Machine-learning estimates, not calculations

| formula | space group | case | theory | result |
|---|---|---|---|---|
| theta-Al₂O₃ | - | lanthanum-magnesium pair (La_{Al}–Mg_{Al}) | estimated DFT-HSE06 | pair binding energy for La_{Al}• + Mg_{Al}′ ⇌ (La_{Al}–Mg_{Al})× (> 0 is attractive) 0.78 eV |
| monoclinic HfO₂ | - | copper-oxygen pair (Cuᵢ–Oᵢ) | ML-DFT-HSE06 | pair binding energy for Cuᵢ•• + Oᵢ× ⇌ (Cuᵢ–Oᵢ)•• (> 0 is attractive) 0.26 eV |
| wurtzite AlN | - | arsenic-carbon pair (As_{N}–C_{N}) | ML-DFT-HSE06 | pair binding energy for As_{N}• + C_{N}× ⇌ (As_{N}–C_{N})• (> 0 is attractive) 1.39 eV |
| 4H-SiC | No. 186 | selenium-titanium pair (Se_{C}–Ti_{Si}) | surrogate DFT-HSE06 | pair binding energy for Se_{C}•• + Ti_{Si}× ⇌ (Se_{C}–Ti_{Si})•• (> 0 is attractive) 0.73 eV |
| hexagonal BN | - | barium-strontium pair (Ba_{B}–Sr_{B}) | ML-estimated DFT-HSE06 | pair binding energy for EF at midgap (> 0 is attractive) 1.13 eV |
| α-quartz SiO₂ | - | copper-copper pair (Cuᵢ–Cuᵢ) | ML-DFT-HSE06 | pair binding energy for EF at midgap (> 0 is attractive) -0.91 eV |
| beta-Ga₂O₃ | - | titanium-copper pair (Ti_{Ga}–Cuᵢ) | surrogate DFT-HSE06 | pair binding energy for Ti_{Ga}• + Cuᵢ•• ⇌ (Ti_{Ga}–Cuᵢ)••• (> 0 is attractive) -0.76 eV |